## Mg3TiVN5 (P21), (001) surface
ML-DFT (r2SCAN) results
specific surface energy: 1.44 J m⁻²

## TiSnSe₃ (No. 148), neutral Va(Sn) defect, Sn-rich conditions
ML-r2SCAN+rVV10 results
formation enthalpy: 0.63 eV

## bilayer TlO(OH)
ML-r2SCAN+rVV10 results
remark: this method failed a lab check
separation energy per unit area: 0.604 J m⁻²

## MgZnO (Mg fraction 0.375)/GaN on a (0001) Cd₀.₁₈₇₅Zn₀.₈₁₂₅O substrate
ML-HSE06 + spin-orbit coupling results
remark: this method failed a lab check
valence band offset of Mg₀.₃₇₅Zn₀.₆₂₅O with respect to GaN: -0.34 eV

## Nb solute in Mo at 600 K
ML-DFT (r2SCAN) results
grain boundary segregation free energy: -0.13 eV

## ordered In₁.₇₅Ga₀.₂₅Se₅(201̄) slab (No. 8), from the bulk band edges
ML-r2SCAN+rVV10 results
ionisation energy: 5.44 eV

## amorphous boron titanium oxide (Ti/(B+Ti) = 0.49)
ML-r2SCAN+rVV10 results
remark: a learned potential made the glass
modulus of elasticity in tension: 74 GPa

## Cs2Rh2NpS6 (C2/m)
ML-r2SCAN+rVV10 results
electron effective mass: 1.58 m_e

## amorphous SiLaAlON (24.2 at.% Si, 12.1 at.% La, 2.7 at.% Al, 42.1 at.% O and 18.9 at.% N)
ML-hybrid DFT (HSE06) results
remark: a learned potential made the glass
estimated bandgap with tail states: 4.38 eV

## NaCl(110)/BaF₂(111) junction
ML-r2SCAN+rVV10 with HSE06 band edges results
valence band offset of NaCl with respect to BaF₂: 1.84 eV

## FeCoSn (C2/m)
ML-DFT (r2SCAN) results
plasma energy: 4.48 eV

## amorphous SiO2/HfO2 with an oxide layer of 75% Pm and 25% Li
ML-DFT (r2SCAN) results
remark: a learned potential made the glass; this method failed a lab check; the HfO2 is largely crystalline
ΔVth: -0.675 V

## La₂NiCrO₆(021) slab (No. 2)
ML-DFT (r2SCAN) results
meta-GGA (r2SCAN) adsorption energy for *F: -0.66 eV

## CdAl₂Te₂S₂ (No. 166)
ML-hybrid DFT (HSE06) results
high-frequency dielectric constant ε∞: 5.95

## HgZnSe (Hg fraction 0.3125)/GeSn (Sn fraction 0.125) on a (001) InP substrate
ML-HSE06 + spin-orbit coupling results
remark: this method failed a lab check
valence band offset of Hg₀.₃₁₂₅Zn₀.₆₈₇₅Se with respect to Ge₀.₈₇₅Sn₀.₁₂₅: -1.13 eV

## Fe7Ag2 (Fmmm), (001) surface
ML-DFT (r2SCAN) results
specific surface energy: 1.16 J m⁻²